Estimates for ideal, clean interfaces

TiB2(10-12) [P6/mmm] grown on LaCd(100) [Pm-3m]
functional: ML-r²SCAN+rVV10
work of separation: 2.99 J/m²

BaAgSb(11-20) [P63/mmc] grown on RuGa2(001) [Fddd]
functional: ML-r²SCAN+rVV10
work of separation: 1.68 J/m²

Pm-3m TiTc(110) on Pm-3m ThRh3(110)
functional: ML-r²SCAN+rVV10
work of separation: 4.59 J/m²

LaRh(010) [Cmcm] grown on WC(10-10) [P-6m2]
functional: ML-r²SCAN+rVV10
work of separation: 3.3 J/m²